Q: What does ML-r2SCAN meta-GGA give for Zr$_{5}$Pb$_{3}$Si (P6$_{3}$/mcm)?
A: The compression modulus is 111 GPa.

Q: What does ML-r2SCAN+U give for a (10$\bar{1}$4) slab of FeAl(BO$_{3}$)$_{2}$ (R32)?
A: The ionization energy is 7.34 eV.